Machine-learning estimates, not calculations

When fcc Pb (111) on top of α2-Ti₃Al (10-10) is calculated with ML-r2SCAN+rVV10, the work of interfacial separation is 2.3 J m-2. When Fd-3m TiW(100) [bcc (100)] on Fm-3m NiSi2(111) is calculated with ML-r2SCAN+rVV10, the work of interfacial separation is 4.24 J m-2. When P63/mmc Co(0001) on C2221 Y3TaO7(110) is calculated with ML-r2SCAN+rVV10 (remark: this method failed a lab check: work of separation), the work of interfacial separation is 1.55 J m-2. When Im-3m Nb(110) on Pm-3m Pd3Sn(110) is calculated with ML-r2SCAN+rVV10, the work of interfacial separation is 4.02 J m-2. When R-3m CuCrO2(1-102) on Fm-3m K2O(110) is calculated with ML-r2SCAN+rVV10, the work of interfacial separation is 1.04 J m-2. When a V (110) coating on TiAl-ended Ti₃AlC (111) (antiperovskite type) is calculated with ML-r2SCAN+rVV10 (remark: this method has passed no lab check, and failed one on pairs that react), the work of separation (WoS) is 4.78 J m-2. When orthorhombic LiC (101) on top of trigonal BaMg₂Bi₂ (10-11) is calculated with ML-r2SCAN+rVV10, the work of interfacial separation is 0.6 J m-2. When Fm-3m HgPo(100) on P63/mmc Sm(0001) is calculated with ML-r2SCAN+rVV10, the work of interfacial separation is 2.29 J m-2. When a Cd (0001) coating on TaN (001) (rock salt structure) is calculated with ML-r2SCAN+rVV10 (remark: this method has passed no lab check, and failed one on pairs that react), the work of separation (WoS) is 1.23 J m-2. We ran ML-r2SCAN+rVV10 on tetragonal TiAl (001) on top of M'-GdTaO₄ (001) (remark: this method failed a lab check: work of separation) and found that its work of interfacial separation is 2.42 J m-2. When rhombohedral Ni₃C (10-14) on top of cubic ZrIr₃ (110) is calculated with ML-r2SCAN+rVV10, the work of interfacial separation is 4.59 J m-2. We ran ML-r2SCAN+rVV10 on P63/mmc Mo2GaC(0001) on I4/mmm TiAl3(001) and found that its work of interfacial separation is 5.01 J m-2. We ran ML-r2SCAN+rVV10 on rhombohedral Bi₄Se₃ (0001) on top of rhombohedral TlBiS₂ (0001) (remark: this method failed a lab check: work of separation) and found that its work of interfacial separation is 0.29 J m-2. When CrB-type NiB (010) on top of cubic Rb₂Te (110) is calculated with ML-r2SCAN+rVV10 (remark: this method failed a lab check: work of separation), the work of interfacial separation is 0.62 J m-2. When a CuPd (110) coating on Y₂Si₂O₇ (110) (thortveitite type) is calculated with ML-r2SCAN+rVV10 (remark: this method failed a lab check: a work of adhesion's change between two substrates), the work of separation (WoS) is 1.08 J m-2. We ran ML-r2SCAN+rVV10 on cubic VN (100) on top of tetragonal SnF₄ (001) (remark: this method failed a lab check: work of separation) and found that its work of interfacial separation is 0.89 J m-2. We ran ML-r2SCAN+rVV10 on orthorhombic AlInN₂ (110) [wurtzite (10-10)] on top of trigonal La₂O₃ (0001) and found that its work of interfacial separation is 1.72 J m-2. We ran ML-r2SCAN+rVV10 on orthorhombic NbB (010) on top of cubic HoTe (100) and found that its work of interfacial separation is 2.25 J m-2. We ran ML-r2SCAN+rVV10 on Cd(0001) on ReO3(110) (rhenium trioxide structure) (remark: this method has passed no lab check, and failed one on pairs that react) and found that its work of separation (WoS) is 0.58 J m-2. When orthorhombic IrSi (010) on top of bcc V (110) is calculated with ML-r2SCAN+rVV10, the work of interfacial separation is 4.99 J m-2. When hexagonal Na₃P (0001) on top of hexagonal MoS₂ (0001) is calculated with ML-r2SCAN+rVV10, the work of interfacial separation is 0.51 J m-2. When tetragonal TiGa₃ (112) on top of scheelite CaWO₄ (001) is calculated with ML-r2SCAN+rVV10 (remark: this method failed a lab check: work of separation), the work of interfacial separation is 0.96 J m-2. When Pm-3m TmTl(111) on P63mc BeO(10-10) is calculated with ML-r2SCAN+rVV10 (remark: this method failed a lab check: work of separation), the work of interfacial separation is 1.48 J m-2. We ran ML-r2SCAN+rVV10 on Pm-3n W(110) on Im-3m Nb(100) and found that its work of interfacial separation is 5.28 J m-2.